Machine-learning estimates for known or invented materials (not first-principles results):

Compound & Theory & Remark & Estimated E$_g$ (with band tails) [eV] \\
\hline
amorphous As68Mg17Sc9Ti6 oxide & ML-r2SCAN & a learned potential made the glass & 3.3 \\